Estimates, from a fitted model

Columns: ML-estimated lattice constant c [Å]; ML-estimated thermal conductivity [W/m·K]; ML-estimated volume per atom [Å³]; ML-estimated formation enthalpy [eV per atom]; ML-estimated volume modulus [gigapascals]
ordered FeSe0.5S0.5 [#129]: 6.43 5.3 18.26 -0.45 34.4
Co0.08Mn0.92Sb [P63/mmc]: 7.07 7.4 20.9 -0.24 38.2
Cr1 Cs1 O2 [#166]: 18.14 2.7 16.34 -2.06 79
Au1 Br6 K1 [#116]: 10.73 0.45 32.2 -0.64 11.2
C2 O2 Re1 Si2 [#148]: 10.07 13 13.47 -1.09 123
C1 S3 Zn1 [#167]: 18.46 1.6 18.30 -0.32 40.3
Na7Hf6F31 [R-3]: 10.42 2.1 13.72 -3.76 41.9
Ag1 In1 Y1 [#189]: 3.878 18 22.9 -0.50 77
H3 N1 Na1 O3 V1 [#173]: 7.56 1.8 10.71 -1.41 31.6
Bi3 Ca4 Li1 S1 [#140]: 10.77 3.8 27.8 -1.18 41.1
Ce0.4La0.6V9Si4 [#140]: 7.24 4.8 14.96 -0.49 152
BaC2Sn2O6F2 [R-3m]: 16.82 1.5 14.90 -2.11 37.4
I12 La7 Pd1 [#148]: 14.59 0.60 40.6 -1.58 20.1
Fe1 O2 Rb3 [#92]: 9.32 1.2 24.2 -1.29 30.4
I1 Rh1 Sn1 [#189]: 7.93 2.5 24.0 -0.52 81
Sm5Ni19B6 [P6/mmm]: 8.95 23 12.54 -0.45 158